Estimates, from a fitted model

IIRC the ML-estimated band gap of Mg3AlS4Cl is around 5.25 electron volts.

"BaHo2Mn9","ML-estimated Debye temperature","240 K"

The tabulated ML-estimated Young's modulus of Zr2Pt is 100 GPa.

Answer: the room-temperature ML-estimated band-gap energy of Rb4CdP2 is 1.32 electron volts.